* Ba7Sr2Nb2S9O5 in Cm: ML-r²SCAN hole density of states mass 2.62 m_e
* NbVPt6 in P4/mmm: ML-r²SCAN mean interband ε2 from 800 to 2500 nm 41.0